Machine-learning estimates for possibly hypothetical materials (not simulated directly)

ML-r2SCAN+rVV10 run on C8S3O9 [Ccce], (010) surface, from the bulk band edges finished: ionization potential = 6.15 eV
ML-r²SCAN run on GaNbO3 [Pc], (010) surface, from the bulk band edges finished: ionization potential = 5.27 eV
ML-HSE06 run on strontium yttrium oxide (Sr₃Y₄O₉) [R32], (0001)-oriented surface, from the bulk band edges finished: ionization potential = 2.91 eV
ML-HSE06 run on RbLi₃GeS₄(001) surface [P1̄], from the bulk band edges finished: ionization potential = 5.06 eV
ML-r²SCAN run on ZrMn₈Zn₁₆Ir₇O₄₈(120) surface [P2/c], from the bulk band edges finished: ionization potential = 5.46 eV
ML-r²SCAN run on ordered ZnSe₀.₈S₀.₂(011̄2) surface [R3m], from the bulk band edges finished: ionization potential = 5.96 eV
ML-HSE06 run on Pb2ZrO6 [P42/mnm], (201) surface, from the bulk band edges finished: ionization potential = 7.95 eV
ML-HSE06 run on yttrium magnesium palladium sulfide (Y₃Mg₂PdS₈) [R3̄m], (0001)-oriented surface, from the bulk band edges finished: ionization potential = 6.16 eV
ML-HSE06 run on CuAlP₂S₆(011) surface [P2₁/c], from the bulk band edges finished: ionization potential = 6.60 eV
ML-HSE06 run on strontium tin sulfide (Sr₂SnS₅) [P2₁2₁2], (221)-oriented surface, from the bulk band edges finished: ionization potential = 5.56 eV
ML-r²SCAN run on K7SrY2B15O30 [R32], (0001) surface, from the bulk band edges finished: ionization potential = 5.19 eV
ML-HSE06 run on La2Se2S [Ibam], (101) surface, from the bulk band edges finished: ionization potential = 5.83 eV
ML-HSE06 run on magnesium manganese oxide (MgMn₆O₁₂) [Cc], (010)-oriented surface, from the bulk band edges finished: ionization potential = 7.28 eV
ML-r²SCAN run on SrMn₂HgP₂F₂(100) surface [C2/c], from the bulk band edges finished: ionization potential = 3.94 eV
ML-HSE06 run on copper iron palladium oxide (Cu₂Fe₂Pd₄O₁₃) [P2₁/m], (001)-oriented surface, from the bulk band edges finished: ionization potential = 7.64 eV
ML-r²SCAN run on rubidium calcium hydride (Rb₃CaH₅) [I4/mcm], (100)-oriented surface, from the bulk band edges finished: ionization potential = 3.40 eV
ML-HSE06 run on La2TbTiO6 [Ibca], (011) surface, from the bulk band edges (remark: 4f levels left out) finished: ionization potential = 3.33 eV
ML-r²SCAN run on Na2SrPuO4 [P2/m], (210) surface, from the bulk band edges finished: ionization potential = 3.38 eV
ML-HSE06 run on AgMg(SeO₃)₂(201̄) surface [C2/m], from the bulk band edges finished: ionization potential = 7.51 eV
ML-r²SCAN run on yttrium nickel sulfide (Y₂NiS₄) [Cmc2₁], (010)-oriented surface, from the bulk band edges finished: ionization potential = 6.00 eV
ML-HSE06 run on CaGeP₂O₇(100) surface [P1̄], from the bulk band edges finished: ionization potential = 7.66 eV
ML-r2SCAN+rVV10 run on barium thiosilicate (Ba₂SiS₄) [Pnma], (010)-oriented surface, from the bulk band edges finished: ionization potential = 5.91 eV
ML-r²SCAN run on iron vanadium aluminum oxide (Fe₂VAlO₄) [P3̄m1], (101̄1)-oriented surface, from the bulk band edges finished: ionization potential = 3.45 eV
ML-r²SCAN run on CsBaYWO₆(110) surface [F4̄3m], from the bulk band edges finished: ionization potential = 5.73 eV
ML-HSE06 run on AgNiBr3 [P63/mmc], (10-10) surface, from the bulk band edges finished: ionization potential = 6.94 eV
ML-r²SCAN run on Hf₄Zr₂Te₃N₆(010) surface [Cm], from the bulk band edges finished: ionization potential = 4.41 eV
ML-HSE06 run on In4O3 [Pnnm], (120) surface, from the bulk band edges finished: ionization potential = 4.72 eV
ML-HSE06 run on lanthanum aluminum oxide (LaAlO₃) [Pm3̄m], (210)-oriented surface, from the bulk band edges finished: ionization potential = 6.26 eV
ML-HSE06 run on iron thiogallate (FeGa₂S₄) [I4̄], (001)-oriented surface, from the bulk band edges finished: ionization potential = 6.67 eV
ML-HSE06 run on lutetium stannate (Lu₂Sn₂O₇) [P4₁2₁2], (101)-oriented surface, from the bulk band edges finished: ionization potential = 7.84 eV
ML-r2SCAN+rVV10 run on scandium indium aluminum sulfide (ScIn₂AlS₆) [P2₁/m], (001)-oriented surface, from the bulk band edges finished: ionization potential = 6.74 eV
ML-HSE06 run on BeIn6Si5O20 [Imma], (110) surface, from the bulk band edges finished: ionization potential = 8.31 eV